Sr4Ca2Tb3Rh3 (P3m1) by ML-r²SCAN -> G-modulus 10.7 GPa
CoGe2O6 (P42/mnm) by ML-r²SCAN -> G-modulus 137 GPa
Sc2VB5 (Cmcm) by ML-r²SCAN -> G-modulus 207 GPa
CdIrO3 (Pnma) by ML-r²SCAN -> G-modulus 69 GPa